Estimates, from a fitted model

Columns: ML-estimated refraction index; ML-estimated thermal conductivity [W/(cm K)]
Fe2Co2PCF7 (P21/c): 1.69 0.017
NaB(SiO3)2: 1.57 0.033
KYb3Cl10: 1.69 0.009
CaIF: 1.85 0.023
Ca3Be3Al2N6: 2.18 0.056
SrHfSiO5: 1.80 0.029
Ti3Bi4S12: 3.82 0.008
CaSi2(DyO4)2: 1.77 0.024
Ba3Fe2O12Si3: 1.80 0.034
Na2MoSe4: 2.54 0.011
Ca3FeNb2O9: 2.20 0.019
Cl2MgSe2O12H8 (P21/c): 1.55 0.014
CsBSe2 (R-3c): 1.99 0.012
H4NO3Ta: 1.82 0.015
Cs2Mg2S3O12: 1.55 0.014
Rb3NaPbCl6: 1.66 0.0044
LiZnF3: 1.47 0.036
CsKZnO2: 1.77 0.014
NaLuF4: 1.44 0.040
CuBr2H4O2: 1.82 0.021
SnP2O6F2: 1.56 0.034
Y4SiTe4: 3.19 0.011
La3VSrO8: 2.00 0.016
CsZnCl3: 1.62 0.0061